These calculated values have been blurred a little, so none is exact

ordered Hf0.5Zr0.5O2 (Pc, #7), defect pair of a Zr monovacancy and Si substituting for Hf, ordered alloy | approximate HSE06 (remark: Si_Hf–v_Zr(0) can rearrange into a lower defect; the host may rearrange around Si_Hf–v_Zr(0); the host may rearrange around Si_Hf–v_Zr(-1); Si_Hf–v_Zr can rearrange into a lower defect) | transition level below conduction band (0/-1): 4.03 eV
ferroelectric orthorhombic hafnium(IV) oxide, defect pair of La substituting for Hf and La substituting for Hf | approximate HSE06 (remark: the host may rearrange around La_Hf–La_Hf(+2); the host may rearrange around La_Hf–La_Hf(+1)) | transition level below conduction band (+2/+1): 5.98 eV
rutile germanium(IV) oxide (P42/mnm, #136), defect pair of a Ge monovacancy and As substituting for Ge | approximate HSE06 (remark: the host may rearrange around As_Ge–v_Ge(0); As_Ge–v_Ge can rearrange into a lower defect) | transition level below conduction band (0/-2): 2.21 eV
hexagonal boron nitride, defect pair of Si substituting for B and C substituting for B | approximate HSE06 | transition level below conduction band (+1/0): 2.82 eV
bixbyite diindium trioxide (Ia-3, #206), defect pair of Mg substituting for In and Al substituting for In | approximate HSE06 (remark: the host may rearrange around Al_In–Mg_In(+1); the host may rearrange around Al_In–Mg_In(+2)) | transition level below conduction band (+2/+1): 2.55 eV
wurtzite GaN (P63mc), B on Ga's site next to Mn on Ga's site | approximate HSE06 | transition level below conduction band (+1/0): 2.51 eV
C (Fd-3m), Be on C's site next to a vacancy of C | approximate HSE06 | transition level below conduction band (+1/0): 5.09 eV
α-aluminum(III) oxide (R-3c, #167), C substituting for O | approximate HSE06 | transition level below conduction band (+2/0): 5.06 eV
zinc-blende gallium(III) antimonide (F-43m, #216), defect pair of H at an interstitial site and a Ga monovacancy | approximate HSE06 | transition level below conduction band (-1/-2): 1.01 eV
c-elemental silicon, defect pair of interstitial Si and Al on a lattice site | approximate HSE06 (remark: Al_Si–Si_i(+2) has rearranged away from the named sites; Al_Si–Si_i(+1) has rearranged away from the named sites) | transition level below conduction band (+2/+1): 0.89 eV
wurtzite aluminium nitride, defect pair of an Al monovacancy and O substituting for N | approximate HSE06 | transition level below conduction band (+1/0): 4.7 eV